# Approximate values from a learned model for known or invented materials (not simulated directly)

[ML-r²SCAN] TaNbCu2Zr2 [Amm2]: incompressibility = 147 GPa